Estimated by a model fitted to DFT

With surrogate r2SCAN+rVV10, we obtain for Fm-3m KBr(100) on Fm-3m Rb2O(110) a work of separation of 0.41 J/m².
Calculations on a film of cubic Cs2GeF6(110) on c-BN(110) with surrogate r2SCAN+rVV10 yield a work of separation of 0.38 J/m².
Calculations on a film of hexagonal Zr(10-11) on rhombohedral KLaTe2(01-12) with surrogate r2SCAN+rVV10 (remark: this method failed a lab check: work of separation) yield a work of separation of 1.32 J/m².
Calculations on a film of tetragonal ZrS(001) on orthorhombic TiSi(210) with surrogate r2SCAN+rVV10 yield a work of separation of 1.18 J/m².
With surrogate r2SCAN+rVV10, we obtain for a film of hexagonal Pd2Ge(11-21) on cubic GaSb(110) (remark: this method failed a lab check: work of separation) a work of separation of 1.3 J/m².
Calculations on Pm-3m SrTl(110) on P6/mmm TaB2(0001) with surrogate r2SCAN+rVV10 yield a work of separation of 2.46 J/m².
With surrogate r2SCAN+rVV10, we obtain for a film of tetragonal CrO2(101) on rhombohedral LiPb(01-12) a work of separation of 2.03 J/m².
With surrogate r2SCAN+rVV10, we obtain for P63/m Nb3Te4(10-10) on Pm-3m TiIr3(100) a work of separation of 2.49 J/m².
Calculations on a film of orthorhombic V3B4(110) on cubic PbS(100) with surrogate r2SCAN+rVV10 (remark: this method failed a lab check: work of separation) yield a work of separation of 1.71 J/m².
Calculations on a film of NaTl-type LiGa(111) on bcc Mo(110) with surrogate r2SCAN+rVV10 yield a work of separation of 2.75 J/m².
With surrogate r2SCAN+rVV10, we obtain for a film of antifluorite Ir2P(110) on L12 ThRh3(111) a work of separation of 3.79 J/m².
Calculations on a film of Mn5Si3-type Y5Si3(0001) on tetragonal YB4(100) with surrogate r2SCAN+rVV10 yield a work of separation of 3.16 J/m².
Calculations on Pnma HfSi(001) on I-42d CuGaSe2(101) with surrogate r2SCAN+rVV10 (remark: this method failed a lab check: work of separation) yield a work of separation of 1.59 J/m².
Calculations on Pmn21 WTe2(001) on I41/a CaWO4(101) with surrogate r2SCAN+rVV10 (remark: this method failed a lab check: work of separation) yield a work of separation of 0.28 J/m².
Calculations on a film of tetragonal Cu2HgSiTe4(001) on tetragonal Ba3TiS5(001) with surrogate r2SCAN+rVV10 yield a work of separation of 0.75 J/m².
With surrogate r2SCAN+rVV10, we obtain for a film of fcc Ni(100) on orthorhombic NiGe(011) a work of separation of 3.16 J/m².